Estimates, from a fitted model

Columns: ML-estimated band gap [eV]; ML-estimated bulk modulus [GPa]
Ca3C2N4 is 4.29 73
Mn0.1Ca0.9SiN2 is 3.47 149
Sr1.6Ca0.4NiWO6 (space group I4/m) is 3.12 148
NdBe2Fe5O11 is 1.97 178
Ta0.2Nb0.8RuO4 is 0.95 235
Rb0.6K0.4Br is 6.89 14.2
ZrS1.85Se0.15 is 1.60 39.8
CsNdSiS4 (space group P2_1, no. 4) is 3.64 24.5
Rb2BaS2 is 3.60 24.1
Rb4Si(TaSe3)4 is 0.73 27.3
Si0.34Ge0.66 is 1.01 82
Lu0.99Eu0.01N is 1.70 204
Tb2Bi3Se7I is 0.86 40.6
NaB13 (space group Fm-3c, no. 226) is 0.62 176
Ag2In2Ge0.98Sn0.02Se6 is 1.55 34.9
Al7Sb3P4 is 1.79 75